These calculated values have been blurred a little, so none is exact

Within approximate hybrid DFT (HSE06), the Ge_Si–P_Si complex in quartz (SiO2) in No. 154 is found to have an Eb for neutral pair from neutral constituents (> 0 is attractive) of 0.81 eV.
Within approximate hybrid DFT (HSE06), the Ta_Hf–H_i complex in ferroelectric orthorhombic HfO2 (remark: some electrons of Ta_Hf–H_i(-5) may be the host's own; some electrons of Ta_Hf(-4) may be the host's own) is found to have an Eb for Ta_Hf^4- + H_i^- ⇌ (Ta_Hf-H_i)^5- (> 0 is attractive) of -0.09 eV.
Within approximate hybrid DFT (HSE06), As on Si's site next to Cl on C's site in 4H-SiC in P63mc is found to have an Eb for EF at the CBM (> 0 is attractive) of 1.69 eV.